# Neural-network predictions

According to ML-r2SCAN+rVV10, the (0001) surface of K2SiTeO6 (R3) has a surface energy σ of 0.40 J/m2.
At the ML-DFT (r2SCAN) level, a (201)-oriented surface of molybdenum manganese aluminum boride Mo2MnAl2B2 (Cmmm, no. 65) shows a work function Φ of 4.62 eV.
At the ML-DFT (r2SCAN) level, a (120)-oriented surface of yttrium zinc gallium oxide Y2ZnGa2O7 (Pnnm, no. 58) shows an ionization potential (IP) of 5.99 eV.
According to ML-r2SCAN with HSE06's shift, amorphous Pb77Y20Mg3 oxide (remark: a learned potential made the glass; this method failed a lab check) has an estimated band gap energy by the Tauc method of 2.63 eV.
At the ML-r2SCAN+rVV10 with HSE06 band edges level, cubic MgTe2(110)/cubic BeSe(110) shows a valence band lineup (film measured from the substrate) of 0.75 eV.
At the ML-HSE06+SOC level, In0.3125Al0.25Ga0.4375As/In0.1875Al0.8125As0.8125Sb0.1875 on GaSb(110) (remark: this method failed a lab check) shows a valence band lineup (first layer measured from the second layer) of 0.11 eV.
According to ML-DFT (r2SCAN), the terbium nickel boride TbNi4B (P6/mmm, no. 191) has a bulk resistivity at room temperature of 18.3 uOhm cm.
At the ML-hybrid DFT (HSE06) level, melt-quenched amorphous Si–Ti–Sr–O–N (30.1 at.% Si, 3.1 at.% Ti, 1.8 at.% Sr, 58.5 at.% O and 6.5 at.% N) (remark: a learned potential made the glass) shows an estimated electronic band gap taking tail states into account of 3.78 eV.
At the ML-DFT (r2SCAN) level, ZnCuSH (P4/nmm, no. 129) (remark: without LO-TO splitting) shows a highest optical phonon frequency at Γ of 1479 1/cm.
According to ML-DFT (r2SCAN), amorphous SiO2 with a Ta3Mo metal gate (remark: a learned potential made the glass) has an unrelaxed W_sep of 2.41 J/m2.
According to ML-r2SCAN+rVV10, bismuth bromide (R-3c, no. 167) has a G of 7.8 GPa.
According to ML-DFT (r2SCAN), ordered K0.6Na0.4SbH4O5 (Pbcn, no. 60) (remark: without LO-TO splitting) has a highest optical phonon frequency at Γ of 3661 1/cm.
At the ML-r2SCAN+rVV10 level, I-43d Cu15Si4(100) on I4/mmm La2O2Te(101) (remark: this method failed a lab check) shows a work of interfacial separation of 1.14 J/m2.
At the ML-DD-RSH-CAM level, an oxygen self-interstitial in scandium disilicate (P2_1/c, no. 14) (remark: further charges may be stable) shows a charge-state transition level (+1/0) referenced to the VBM of 2.49 eV.
According to ML-r2SCAN+rVV10 with HSE06 band edges, a copper-on-radium antisite defect in radium copper tin selenide RaCu2SnSe4 (I222, no. 23) (in the growth that favours it most) (remark: further charges may be stable) has a formation energy with the Fermi level at midgap of 0.94 eV.
According to ML-DFT (r2SCAN), (La,Th)Ox-inserted amorphous SiO2/HfO2 (inserted cations: 75% La, 25% Th) (remark: a learned potential made the glass; this method failed a lab check; the HfO2 is largely crystalline) has a threshold voltage shift ΔVth of -0.577 V.